Surrogate-model predictions

HfSiS(001) [P4/nmm]/LaPt<sub>2</sub>(100) [Fd-3m]
functional: ML-predicted r2SCAN+rVV10
work of separation: 1.39 J m-2

LuMg(111) [Pm-3m]/Nb(100) [Im-3m]
functional: ML-predicted r2SCAN+rVV10
work of separation: 2.89 J m-2